## In<sub>7</sub>Mg<sub>4</sub>Zn (P-3m1)
ML-r2SCAN meta-GGA results
second-order elastic constant C<sub>33</sub>: 68 GPa